Estimates for ideal, clean interfaces

Crystal; Functional; Remark; Work of separation [J/m²]
cubic DyH2(111)/cubic ScNiSb(100) junction; ML-predicted r2SCAN+rVV10; this method failed a lab check: work of separation; 1.62
tetragonal TmOI(001)/trigonal Er2O2Se(0001) junction; ML-predicted r2SCAN+rVV10; -; 0.29
orthorhombic Ir2Si(001)/hexagonal WS2(0001) junction; ML-predicted r2SCAN+rVV10; this method failed a lab check: work of separation; 0.89
hexagonal Tm(0001)/cubic ScSb(100) junction; ML-predicted r2SCAN+rVV10; -; 2.09
Pt(001) in contact with RuB2(110); ML-predicted r2SCAN+rVV10; this method has passed no lab check, and failed one on pairs that react; 4.7
orthorhombic OsAs2(010)/trigonal Rb2PtC2(11-20) junction; ML-predicted r2SCAN+rVV10; -; 0.88
P63/m Nb3Te4(10-10) on P21/c TaON(100); ML-predicted r2SCAN+rVV10; this method failed a lab check: work of separation; 1.29
tetragonal Sr4P2O(101)/perovskite LaRhO3(110) junction; ML-predicted r2SCAN+rVV10; -; 1.82
bcc Mo(110)/cubic Sc3InN(100) junction; ML-predicted r2SCAN+rVV10; -; 3.46
Au(111) in contact with baddeleyite-type ZrO2(111); ML-predicted r2SCAN+rVV10; this method failed a lab check: a work of adhesion's change between two substrates; 0.68
F-43m InSb(100) on R-3m CuAlO2(11-20); ML-predicted r2SCAN+rVV10; -; 0.72
Ti(0001) in contact with V-terminated V3Si(001); ML-predicted r2SCAN+rVV10; this method has passed no lab check, and failed one on pairs that react; 4.44
AgMg(110) on MoB2(01−12) (rhombohedral MoB2 structure); ML-predicted r2SCAN+rVV10; this method has passed no lab check, and failed one on pairs that react; 2.51
cubic LaPt2(111)/rhombohedral Ga2O3(01-12) junction; ML-predicted r2SCAN+rVV10; this method failed a lab check: work of separation; 2.64
orthorhombic Mo2C(010)/fcc Th(110) junction; ML-predicted r2SCAN+rVV10; -; 3.79
Pd(111) in contact with CaSnO3(001); ML-predicted r2SCAN+rVV10; this method failed a lab check: a work of adhesion's change between two substrates; 1.56